These calculated values have been blurred a little, so none is exact

* β-Si3N4 (space group P63/m), Mg in place of one Si atom next to Ti substituting for Si: approximate HSE06 ε(-1/-2) − E_V 1.25 eV
* hexagonal La2O3, vacancy of La next to interstitial H: approximate HSE06 transition level above valence band (-2/-4) 3.99 eV
* monoclinic HfO2, Nb-on-Hf substitution adjacent to Sc on the Hf sublattice: approximate HSE06 +1/0 charge-state transition energy above the VBM 0.65 eV
* wurtzite ZnO, complex of a single N atom replacing O and Ag at a site normally held by Zn at nearest-neighbour separation: approximate HSE06 (remark: at or just beyond a band edge in HSE06) ε(-1/-2) above the valence band maximum 2.61 eV
* alpha-quartz SiO2, Hf on Si's site next to a vacancy of Si: approximate HSE06 (remark: a lower state of Hf_Si–v_Si(+1) may be missing; Hf_Si–v_Si can rearrange into a lower defect) thermodynamic charge transition level (+1/0) from the valence band 0.79 eV